Surrogate-model predictions

* β-Ga₂O₃ [C2/m], Liᵢ–F(O) pair: ML-predicted hybrid DFT (HSE06) binding energy (positive if they attract) (F_O(+1) + Li_i(+1) → F_O–Li_i(+2)) -0.39 eV
* theta-Al₂O₃ [C2/m], Sn(Al)–As(Al) pair: surrogate hybrid DFT (HSE06) binding energy (positive if they attract) (As_Al(+1) + Sn_Al(+1) → As_Al–Sn_Al(+2)) -0.45 eV
* GeO2 [P42/mnm], Be migration by the interstitial mechanism, rutile, charge +2: ML-estimated hybrid DFT (HSE06) migration barrier 0.63 eV
* GaAs [F-43m], I migration by the vacancy mechanism, zinc-blende, on As's site, paired with a vacancy of As, charge +1: estimated DFT (r2SCAN) migration barrier 2.88 eV